Surrogate-model predictions

Compound	Symmetry	System	Functional	Result
wurtzite AlN	P63mc	Ca on Al's site next to Mn on Al's site	surrogate HSE06	binding energy of the 0 complex 0.84 eV
wurtzite GaN	P63mc	C on N's site next to interstitial vanadium (V, which isn't a vacancy)	ML-HSE06 hybrid DFT	binding energy (positive if they attract) (C_N(-1) + vanadium_i(+3) → C_N–vanadium_i(+2)) 2.31 eV
Hf0.5Zr0.5O2 in hafnia's polar orthorhombic form, with Hf and Zr in alternate (001) planes	-	Li_Hf substitutional defect adjacent to substitutional La on the Hf site	surrogate HSE06	binding energy for E_F pinned at the host's own trapped hole's level 1.15 eV
beta-Si3N4	P63/m	nearest-neighbor pair of a K interstitial and a Ga atom occupying a Si site	ML-HSE06	equilibrium binding energy at mid-gap 0.77 eV